Approximate values: calculated results with some random noise added.

In the case of the vacancy-Sc pair (V(O)–Sc(Hf)) in ferroelectric orthorhombic hafnium oxide, the metastable (−/2−) thermodynamic transition level above the valence band edge from approximate HSE06 is about 4.99 eV.
The entry for C on O's site next to F on O's site in bixbyite In2O3 (Ia-3) records the approximate HSE06 metastable (2+/+) thermodynamic transition level above the valence band edge as about 2.1 eV.
The approximate PBE0 metastable (−/2−) thermodynamic transition level above the valence band edge for the O-O pair (O(N)–O(N)) in aluminum nitride is 6.6 eV.
The table lists the approximate r2SCAN metastable (0/−) thermodynamic transition level above the valence band edge for Sn on Si's site next to interstitial H in diamond cubic Si (Fd-3m) as -0.14 eV.
The approximate HSE06 data give the metastable (+/0) thermodynamic transition level above the valence band edge for In on Zn's site next to a vacancy of Se in zinc-blende ZnSe (F-43m) as about 2.70 eV.
Q: What is the approximate r2SCAN metastable (−/2−) thermodynamic transition level above the valence band edge for the Sc-C pair (Sc(Hf)–C(O)) in monoclinic HZO (Pc, an ordered alloy)? A: 2.80 eV.
Question: For Al on Si's site next to N on O's site in ZrSiO4 (I41/amd) (remark: Al_Si–N_O(+4) has rearranged away from the named sites), what is the metastable (5+/4+) thermodynamic transition level above the valence band edge in approximate r2SCAN? Answer: about -0.21 eV.
The approximate r2SCAN number for the metastable (+/0) thermodynamic transition level above the valence band edge of a Si-for-Sc substitution in cubic scandium oxide (Ia3̄) is 4.24 eV.
The metastable (0/−) thermodynamic transition level above the valence band edge obtained with approximate HSE06 for the vacancy-Hf pair (V(In)–Hf(In)) in monoclinic IGZO (P2/m, an ordered alloy) (remark: Hf_In–v_In can rearrange into a lower defect) is about 0.6 eV.
Checked the approximate r2SCAN metastable (+/0) thermodynamic transition level above the valence band edge for the H-Sr pair (Hᵢ–Sr(Hf)) in monoclinic HZO (Pc, an ordered alloy) (remark: the host may rearrange around Sr_Hf–H_i(+1)) and got about 0.50 eV.
Using approximate r2SCAN, we find that the metastable (5+/4+) thermodynamic transition level above the valence band edge for the P-Mg pair (P(N)–Mg(Ga)) in gallium nitride (remark: Mg_Ga–P_N(+5) may not be converged; Mg_Ga–P_N can rearrange into a lower defect) is 0.87 eV.
For the metastable (2+/+) thermodynamic transition level above the valence band edge of the Ga-Ga pair (Ga(Mg)–Ga(Mg)) in magnesium oxide, approximate HSE06 yields about 5.7 eV.
